According to ML-r2SCAN, LiSm2SbO6 (P2_1/c, monoclinic) (remark: without LO-TO splitting) has a highest zone-center phonon of 671 cm⁻¹.
According to ML-r2SCAN, HfZrIr2Rh4 (P21/c) has a formation energy of -0.7 eV per atom.
According to ML-r2SCAN, a (101) slab of Y5Sn4 (Pnma, orthorhombic) has a surface energy of 1.0 J/m².
At the ML-RPBE level, a (110) slab of TcIr7 (Fm-3m, cubic) shows an adsorption energy of H by RPBE of -0.4 eV.
At the ML-r2SCAN level, Na2Li4Y3Sc3S12 (P-1) (remark: without LO-TO splitting) shows a highest zone-center phonon of 385 cm⁻¹.
At the ML-r2SCAN level, LiV5S8 (Cm) (remark: without LO-TO splitting) shows a highest zone-center phonon of 411 cm⁻¹.
According to ML-r2SCAN, TiFe6Si5 (Immm, orthorhombic) has a plasma frequency of 1.3 eV.
According to ML-r2SCAN, a (0001) slab of CsKTa2Te2O12 (P312, trigonal) has an ionization energy of 5.6 eV.
According to ML-r2SCAN, TiSn15H64 (P1, triclinic) has an electron effective mass of 8 electron masses.
According to ML-r2SCAN, a neutral O vacancy defect (VO) in La2ZrO5 (P2_1/m, monoclinic) (oxygen-rich environment) has a formation energy of 6.3 eV.
At the ML-r²SCAN with HSE06 band edges level, a B self-interstitial (B(i)) in Ca2BN2H (I4/mmm, tetragonal) (remark: further charges may be stable) shows a transition level above valence band (+1/0) of 2.6 eV.
At the ML-r2SCAN level, BaMg5Cu2 (Immm, orthorhombic) shows a plasma frequency of 5.1 eV.
According to ML-r²SCAN+rVV10 with HSE06 band edges, I-42d ZnGeAs2(110) on R-3m RbYS2(11-20) has a valence offset (film less substrate) of 1.7 eV.
At the ML-r2SCAN level, a-Si0.54Sc0.18Ti0.16Ta0.12O1.267N0.469 (remark: a learned potential made the glass) shows a formation energy of -2.5 eV/atom.
According to ML-r²SCANh, MgInVO4 (P4_122, tetragonal) has a formation energy of -2.5 eV per atom.
At the ML-RPBE level, a (010) slab of SrNiGe (Pnma, orthorhombic) shows an adsorption energy of CO by RPBE of -1.5 eV.
At the ML-r²SCAN+D3 level, a-As46Ge11Si7S28Se8 (remark: a learned potential made the glass) shows a formation energy of -0.1 eV/atom.
According to ML-HSE06, Tl2Ga4Te9 (P4/m, tetragonal) has an estimated band gap of 1.1 eV.
At the ML-r2SCAN level, a (10-1) slab of Sr7Ga3N9 (P2_1/m, monoclinic) shows an ionization energy of 2.5 eV.
According to ML-r²SCAN+U, mullite-type NdMn2O5 (temperature: 300 K) has an isotopically pure lattice thermal conductivity of 13 W/(m K).
At the ML-r²SCAN+rVV10 with HSE06 band edges level, P63mc ZnO(10-10) on Pnnm FeAs2(010) shows a valence offset (film less substrate) of -1.5 eV.
At the ML-r2SCAN level, crystalline W3ZrN4 on amorphous ZrO2 with 4.5 O/nm² between them (remark: a learned potential made the glass) shows a unrelaxed work of separation of 4.7 J/m².
According to ML-HSE06, RbMg4As3 (R-3m, rhombohedral) has an estimated band gap of 1.6 eV.
According to ML-r²SCAN+rVV10 with HSE06 band edges, SiC(110) [F-43m]/Cu2O(111) has a valence offset (film less substrate) of -0.2 eV.
According to ML-r²SCAN with HSE06 band edges, AuGa2 on top of GaN(10-10) (remark: this method failed a lab check) has an electron barrier of 1.0 eV.
At the ML-r2SCAN level, CdZrS3 (R-3, rhombohedral) shows an electronic permittivity by r2SCAN of 8.
At the ML-r²SCAN+rVV10 with HSE06 band edges level, As2Se3(010)/AlGaN2(100) [wurtzite (11-20)] shows a valence offset (film less substrate) of 1.0 eV.
At the ML-r²SCAN+rVV10 level, single-layer WS2/In(101) shows a unrelaxed work of separation of 0.4 J/m².
According to ML-r²SCAN with HSE06 band edges, a N-for-O substitution (NO) in Rb2Bi2(SeO3)3F2 (Cm, monoclinic) (remark: further charges may be stable) has a transition level above valence band (0/-1) of 1.5 eV.
At the ML-r2SCAN level, a (111) slab of Ho2Sc2In (P4/mbm, tetragonal) shows a work function of 3.3 eV.
At the ML-r²SCAN+rVV10 level, Imma Zn2SnO4(001) [spinel (100)] on F-43m SiGe(110) (remark: this method failed a lab check) shows a work of separation of 1.9 J/m².
According to ML-r2SCAN, ZnNi6Ir3Pt6 (R-3m, rhombohedral) has a shear modulus of 106 GPa.